ML estimates for materials that may not exist.

Cu4PtS5 in P4_2/m
functional: ML-r2SCAN, quasi-harmonic to first order
r²SCAN orientation-averaged coefficient of linear thermal expansion at 300 K: 7.7 ppm/K

Li3As in Pm-3n
functional: ML-r2SCAN+rVV10, quasi-harmonic to first order
r²SCAN orientation-averaged coefficient of linear thermal expansion at 300 K: 31.8 ppm/K